Learned estimates of DFT results for materials that may not exist (not first-principles results).

Formula & Space group & Theory & Remark & Result \\
\hline
Ag3S2O7 & P-1 & ML-G0W0 with spin-orbit coupling & - & estimated bandgap 4.3 eV \\
monoclinic Ti$_{11}$SiO$_{24}$ & C2, no. 5 & ML-r2SCAN & - & high-frequency dielectric constant ε$_{∞}$ (r2SCAN) 5.9 \\
melt-quenched amorphous Ni–Si (54 at.% Ni and 46 at.% Si, density 2.279 g/cm³) & - & ML-r2SCAN & a learned potential made the glass & zero-frequency dielectric constant 16 \\
orthorhombic IrMo$_{5}$ & Cmmm, no. 65 & ML-r2SCAN & - & free-carrier plasma frequency 6.3 eV \\